Mg3CdTe4 (space group P-43m), Te on Cd's site; ML-DD-RSH-CAM (remark: further charges may be stable); (0/+) CTL above the VBM: 1.07 eV
Ir5Si3 (space group I4/mcm), (211) surface; ML-DFT-PBEsol; WF: 5.11 eV
GeSrZn4 (space group #187); ML-r2SCAN, quasi-harmonic to first order; mean linear thermal expansion coefficient at 300 K from r2SCAN: 22.3 ppm/K
Th2AlSn2 (space group C2/m); ML-DFT-r2SCAN; predicted band gap E_g: 0.00 eV
cubic InAs(110) with a rhombohedral RbErO2(10-14) overlayer; ML-r2SCAN+rVV10 with HSE06 band edges (remark: 4f levels left out); valence band offset (film relative to the substrate): -1.48 eV
AlInMnS4 (space group #82); ML-r2SCAN+rVV10 (remark: without LO-TO splitting); highest Γ-point phonon frequency: 432 cm^-1
Cu4I2O (space group #8); ML-DFT-r2SCAN; high-frequency dielectric constant: 7.22
Cu2Se7V2 (space group #43); ML-DFT-r2SCAN; heat of formation: -0.49 eV/atom
Bi7Cs3O9Te3 (space group #173); ML-DFT-HSE06; predicted band gap E_g: 2.09 eV
N6Si5Ti5Zn4 (space group #146); ML-DFT-r2SCAN; shear elastic modulus: 84 GPa
Cr/AlP(110) stack; ML-DFT-r2SCAN; energy per unit interface area: 1.59 J m⁻²
Fe4Nd3O24Sc8Y (space group #38); ML-r2SCAN+U; heat of formation: -3.36 eV/atom